Crystal; Space group; Method; High-frequency dielectric constant
ZnFeGeO4; Pc; ML-r2SCAN+U and HSE06; 3.52